Estimates for ideal, clean interfaces

ML-r2SCAN+rVV10 run on MoS2(0001) [P63/mmc] with an YB12(111) [Fm-3m] overlayer (remark: this method failed a lab check: work of separation) finished: work of separation W_sep = 0.67 J m⁻²
ML-r2SCAN+rVV10 run on CuAu(101) on S-ended Ti2SC(0001) (211 MAX structure) (remark: this method has passed no lab check, and failed one on pairs that react) finished: work of separation W_sep = 1.46 J m⁻²
ML-r2SCAN+rVV10 run on CaGe2O5(010) [P-1] with a HfIr3(100) [Pm-3m] overlayer (remark: this method failed a lab check: work of separation) finished: work of separation W_sep = 1.83 J m⁻²
ML-r2SCAN+rVV10 run on Im-3m Fe(110) on Fm-3m Rh(110) finished: work of separation W_sep = 4.62 J m⁻²
ML-r2SCAN+rVV10 run on P4/nmm BiOF(001) on Fm-3m Cs2PbCl6(100) finished: work of separation W_sep = 0.18 J m⁻²
ML-r2SCAN+rVV10 run on P63/mmc MoS2(0001) on Fm-3m CdF2(111) finished: work of separation W_sep = 0.32 J m⁻²
ML-r2SCAN+rVV10 run on Cr3C2(100) [Pnma] with a Ni3Sn4(001) [C2/m] overlayer finished: work of separation W_sep = 3.42 J m⁻²
ML-r2SCAN+rVV10 run on Cu2CdSiS4(010) [Pmn21] with a Cu3AsS4(010) [Pmn21] overlayer finished: work of separation W_sep = 0.82 J m⁻²
ML-r2SCAN+rVV10 run on IrSi(011) [Pnma] with a Ni2Si(100) [Pnma] overlayer finished: work of separation W_sep = 3.39 J m⁻²
ML-r2SCAN+rVV10 run on CuTe(001) [Pmmn] with a Hf5Ge3(10-10) [P63/mcm] overlayer finished: work of separation W_sep = 2.09 J m⁻²
ML-r2SCAN+rVV10 run on MoP(10-11) [P-6m2] with a LiGa(110) [Fd-3m] overlayer finished: work of separation W_sep = 2.38 J m⁻²
ML-r2SCAN+rVV10 run on La4Ti3O12(01-12) [R-3] with a FePt(001) [P4/mmm] overlayer (remark: this method failed a lab check: work of separation) finished: work of separation W_sep = 1.38 J m⁻²
ML-r2SCAN+rVV10 run on P63/mmc Zr(10-11) on Fd-3m NdMg2(111) finished: work of separation W_sep = 2.42 J m⁻²
ML-r2SCAN+rVV10 run on Ag2BaGeS4(001) [I-42m] with an Ag2SiS3(001) [P21/c] overlayer finished: work of separation W_sep = 0.58 J m⁻²
ML-r2SCAN+rVV10 run on GaP(110) [F-43m] with a PtSb(10-11) [P63/mmc] overlayer (remark: this method failed a lab check: work of separation) finished: work of separation W_sep = 1.36 J m⁻²
ML-r2SCAN+rVV10 run on Zn2SnO4(010) [Imma] [spinel (110)] with a Co2MnSn(110) [Fm-3m] overlayer (remark: this method failed a lab check: work of separation) finished: work of separation W_sep = 2.85 J m⁻²
ML-r2SCAN+rVV10 run on TiSi(001) [Pnma] with a Mo3Ge(110) [Pm-3n] overlayer finished: work of separation W_sep = 4.05 J m⁻²
ML-r2SCAN+rVV10 run on Fm-3m Co2MnGe(110) on P42/mnm RuIn3(101) (remark: this method failed a lab check: work of separation) finished: work of separation W_sep = 2.71 J m⁻²
ML-r2SCAN+rVV10 run on KTbS2(0001) [R-3m] with a Pd(111) [Fm-3m] overlayer (remark: this method failed a lab check: work of separation) finished: work of separation W_sep = 0.51 J m⁻²
ML-r2SCAN+rVV10 run on AlSb(100) [F-43m] with a Ba2PbO4(001) [I4/mmm] overlayer finished: work of separation W_sep = 1.73 J m⁻²
ML-r2SCAN+rVV10 run on CaGeN2(001) [I-42d] with an Yb(100) [Fm-3m] overlayer (remark: this method failed a lab check: work of separation) finished: work of separation W_sep = 2.33 J m⁻²
ML-r2SCAN+rVV10 run on TiAlN2(001) [P4/mmm] [rock salt (100)] with a Na(111) [Im-3m] overlayer finished: work of separation W_sep = 0.51 J m⁻²
ML-r2SCAN+rVV10 run on YCu5(0001) [P6/mmm] with a TaGe2(0001) [P6222] overlayer finished: work of separation W_sep = 3.67 J m⁻²
ML-r2SCAN+rVV10 run on CoAl(111) [Pm-3m] with a Cu3Sn(100) [Pmmn] overlayer finished: work of separation W_sep = 3.43 J m⁻²
ML-r2SCAN+rVV10 run on P21/m TaSe3(001) on Fm-3m Ca(111) finished: work of separation W_sep = 2.16 J m⁻²
ML-r2SCAN+rVV10 run on YScO3(110) [Pnma] with a TiAl(101) [P4/mmm] overlayer (remark: this method failed a lab check: work of separation) finished: work of separation W_sep = 2.09 J m⁻²
ML-r2SCAN+rVV10 run on CuZn(110) on CaTiO3(100) (orthorhombic perovskite structure) (remark: this method failed a lab check: a work of adhesion's change between two substrates) finished: work of separation W_sep = 0.91 J m⁻²
ML-r2SCAN+rVV10 run on R3m MoS2(0001) on P212121 As2O5(100) finished: work of separation W_sep = 0.35 J m⁻²
ML-r2SCAN+rVV10 run on Pbcn FeAl3Si2(110) on R-3m Tl2O(0001) (remark: this method failed a lab check: work of separation) finished: work of separation W_sep = 0.52 J m⁻²
ML-r2SCAN+rVV10 run on Fm-3m NaCl(110) on R-3m LiRhO2(10-14) finished: work of separation W_sep = 0.86 J m⁻²
ML-r2SCAN+rVV10 run on B6As(10-11) [R-3m] with a Sn(110) [I41/amd] overlayer (remark: this method failed a lab check: work of separation) finished: work of separation W_sep = 2.16 J m⁻²
ML-r2SCAN+rVV10 run on P63/mmc GaSe(0001) on I-42d ZnCN2(110) finished: work of separation W_sep = 0.26 J m⁻²